non-crystalline (GeO2)0.765(Ta2O5)0.176(SrO)0.059 by ML-r2SCAN (remark: a learned potential made the glass) -> formation energy per atom -2.43 eV per atom
amorphous Al70Se30 oxynitride with 29% N by ML-r2SCAN (remark: a learned potential made the glass) -> formation energy per atom -2.22 eV per atom